Machine-learning estimates, not calculations

ferroelectric orthorhombic HfO2, first-neighbour pair formed by Br on the O sublattice and one Sn atom in place of a host Hf atom by surrogate HSE06 → energy gain upon Br_O(+3) + Sn_Hf(+1) → Br_O–Sn_Hf(+4) 0.08 eV